Compound & Symmetry & System & Functional & Remark & Result \\
\hline
monoclinic Sc$_{3}$Cu$_{4}$F & No. 12 & - & ML-r2SCAN & - & bulk modulus 101 GPa \\
tetragonal Li$_{2}$CrF$_{6}$ & No. 136 & (110) surface plane, from the bulk band edges & ML-r2SCAN+U & - & ionization potential 8.69 eV \\
cubic TiN (100) contact to wurtzite-derived Zn$_{2}$PN$_{3}$ (100) & - & - & ML-r2SCAN+rVV10 with HSE06 band edges & this method failed a lab check & electron barrier 1.67 eV \\
trigonal BiRh$_{2}$Te$_{3}$ & No. 164 & - & ML-HSE06 & - & estimated band gap 0.00 eV \\
orthorhombic Sr$_{2}$Si$_{3}$ & No. 63 & (131) surface plane & ML-r2SCAN & - & work function 3.15 eV \\
amorphous Sb12Ge17Se71 & - & - & an ML model of a learned potential & - & density 4.36 g/cm³ \\
orthorhombic Hg$_{2}$MnO$_{4}$ & No. 55 & (111) surface plane & ML-r2SCAN & - & ionization potential 6.11 eV \\
crystalline Hf$_{3}$MoN$_{4}$–Al$_{2}$O$_{3}$ interface, interfacial oxygen 7 nm⁻² & - & - & ML-r2SCAN & a learned potential made the glass; this method failed a lab check & effective work function 5.06 eV \\